Values estimated by a neural network for materials that may not exist (not calculations).

When Ca2Zn2AsPO (space group I4/mmm) is calculated with ML-DFT-HSE06, the high-frequency dielectric constant ε_∞ is 8.
We ran ML-DFT-r2SCAN on the (100) Pd₃Au₂In₂ surface (space group C2/m) and found that its surface energy σ is 1.1 J/m^2.
We ran ML-r2SCAN+D4 on TiMo7S16 (space group Cm) and found that its B_0 is 51 GPa.
When C₂Cd₂Bi (space group P4₃) is calculated with ML-DFT-r2SCAN, the unscreened plasma frequency is 4.0 eV.
We ran ML-r2SCAN+rVV10 on TiAl (001)/Bi₂SiO₅ (110) (remark: this method failed a lab check) and found that its work per unit area to separate the interface into two free surfaces is 4.0 J/m^2.
When Vac_Sr migration in SrLa₂O₄ (space group I4̄2d) (ion charge: 2, path: the easiest) is calculated with ML-r2SCAN on a learned potential's paths, the migration barrier is 1.3 eV.
When Ta₁₀H₁₀F₄N₃NbO (space group Cc) is calculated with ML-r2SCAN+rVV10, the modulus of elasticity in shear is 60 GPa.
We ran ML-r2SCAN+rVV10 on Y₂₀Ga₁₆Ge₂₇Sb₃₇ glass (at.%) (remark: a learned potential made the glass) and found that its tensile modulus is 54 GPa.